Estimated by a model fitted to DFT

[ML-r2SCAN+rVV10] P42/mnm RuO2(100) on Pm-3m TiIr3(110): work of separation (WoS) = 3.37 J/m²
[ML-r2SCAN+rVV10] P-6m2 MoP (10-10) with a Fm-3m NiSi2 (110) overlayer: work of separation (WoS) = 1.85 J/m²
[ML-r2SCAN+rVV10] Fm-3m NiSi2 (111) with a Fm-3m Au (100) overlayer: work of separation (WoS) = 2.49 J/m²
[ML-r2SCAN+rVV10] Fd-3m Fe3O4 (110) with a P-6m2 NbN (10-10) overlayer: work of separation (WoS) = 1.87 J/m²
[ML-r2SCAN+rVV10] P-3m1 CaMg2Bi2 (0001) with a F-43m BeTe (110) overlayer: work of separation (WoS) = 0.46 J/m²
[ML-r2SCAN+rVV10] R-3m Bi3Se4 (0001) with a P6/mmm SrAg5 (0001) overlayer: work of separation (WoS) = 1.12 J/m²
[ML-r2SCAN+rVV10] P6/mmm YB2 (11-20) with a P4/mmm MnPt (101) overlayer: work of separation (WoS) = 3.03 J/m²
[ML-r2SCAN+rVV10] I4/mmm Ca4As2O (101) with a P3121 BeF2 (10-10) overlayer: work of separation (WoS) = 1.18 J/m²
[ML-r2SCAN+rVV10] Pm-3m PrCd (110) with a Fm-3m HfN (100) overlayer: work of separation (WoS) = 1.9 J/m²
[ML-r2SCAN+rVV10] P4/nmm TaMoN(001) on P42/mnm RuO2(100): work of separation (WoS) = 2.8 J/m²
[ML-r2SCAN+rVV10] TiN (001) coating on SnO2 (101) (remark: this method failed a lab check: a work of adhesion's change between two substrates): interfacial cleavage energy = 2.51 J/m²
[ML-r2SCAN+rVV10] Pmmn RuB2 (001) with a R-3m Sb (0001) overlayer: work of separation (WoS) = 1.87 J/m²